Estimates, from a fitted model

Columns: ML-estimated elastic constant C11 [GPa]; ML-estimated volume per atom [Å^3]; ML-estimated total thermal conductivity [W/m·K]; ML-estimated enthalpy of formation [eV/atom]
Eu6P2Se2O11 | 178, 15.02, 2.70, -3.05
Co0.7Mn0.3 intermetallic | 199, 11.95, 51, -0.11
calcium yttrium fluoride Ca0.82Y0.18F2.22 | 151, 13.09, 3.16, -4.27
lithium lead chloride LiPbCl5 | 24.3, 26.2, 0.67, -1.14
La3W0.85Mo0.15F3O6 | 170, 14.18, 1.79, -3.54
V0.3Nb0.7 intermetallic | 239, 16.89, 24.0, -0.02
HoSbS4 | 73, 23.5, 1.54, -1.07
Mo0.96Co0.04 intermetallic | 433, 15.36, 84, 0.01
K4Rb2Fe2O5 | 60, 20.3, 1.30, -1.55
tetragonal cesium cobalt bromide Cs3Co2Br7 [I4/mmm] | 25.1, 34.5, 0.65, -1.42
GeB2Mo5 | 460, 12.71, 22.0, -0.36
Mn5Au2.4Pt0.6 intermetallic | 150, 15.86, 25.6, -0.23
NdIn2Fe2 intermetallic | 112, 20.2, 9.3, -0.23
Pb3CuNb2O9 | 166, 13.45, 1.46, -2.00
Ti0.18V0.82 intermetallic | 189, 14.46, 15.7, -0.04
Sm2AlRu intermetallic | 107, 22.9, 6.3, -0.48
TiSi2Ru2 | 345, 13.98, 9.4, -0.76
RbAs(HO2)2 | 54, 14.18, 1.34, -1.54
Fe0.11Ni0.89 intermetallic | 258, 11.02, 106, -0.07
SmSe0.06S0.94 | 146, 23.2, 14.3, -2.25
ZnCo intermetallic | 187, 12.38, 43.7, -0.11
LuNb4Al8 intermetallic | 236, 17.10, 20.5, -0.43
TaVFe intermetallic | 338, 14.21, 17.2, -0.12
cubic hafnium zirconium carbide Hf0.03Zr0.97C0.94 [Fm-3m] | 466, 13.27, 31.6, -1.07